Neural-network predictions (not calculations)

[ML-r2SCAN meta-GGA] Cs3BiO3(100) surface in P213, no. 198: ionization potential = 3.2 eV
[ML-r2SCAN+rVV10] Nd3Mg2Tl3SnSe10(110) surface in Pmn21, no. 31 (remark: 4f levels left out): ionization potential = 5.2 eV
[ML-r2SCAN meta-GGA] GeMo3O8(11-20) surface in P3m1, no. 156: ionization potential = 5.6 eV
[ML-r2SCAN+rVV10] CoAsTe in P213, (100) surface: ionization potential = 5.0 eV
[ML-r2SCAN meta-GGA] NaSmO2 in R-3m, (10-14) surface (remark: 4f levels left out): ionization potential = 4.5 eV
[ML-r2SCAN meta-GGA] Sc2Ga4O9(11-23) surface in P63/mcm, no. 193: ionization potential = 6.6 eV
[ML-r2SCAN+rVV10] FrCuSb2S4(710) surface in C2/c, no. 15: ionization potential = 4.2 eV
[ML-r2SCAN meta-GGA] NASICON-type AgHf2(PO4)3(0001) surface: ionization potential = 6.6 eV
[ML-r2SCAN meta-GGA] gallium(III) telluride (Ga2Te3) in I41md, no. 109, (100) slab: ionization potential = 5.3 eV
[ML-r2SCAN meta-GGA] SrCu6HgBi6O14(12-32) surface in R-3, no. 148: ionization potential = 4.3 eV
[ML-r2SCAN+rVV10] LiCd2GaTe4(102) surface in I-42m, no. 121: ionization potential = 5.6 eV
[ML-r2SCAN+U] tellurium disulfide (TeS2) in Pnma, no. 62, (011) slab: ionization potential = 5.9 eV
[ML-r2SCAN meta-GGA] Cs4Rb6Zn6Si3F34 in I-4, (100) surface: ionization potential = 7.1 eV
[ML-r2SCAN+U] paradamite (Zn2(AsO4)(OH)), (010) slab: ionization potential = 7.1 eV
[ML-r2SCAN meta-GGA] Ho3NSe3(010) surface in C2/c, no. 15 (remark: 4f levels left out): ionization potential = 5.2 eV
[ML-r2SCAN meta-GGA] LaAlGa2O6 in Cmc21, (110) surface: ionization potential = 6.6 eV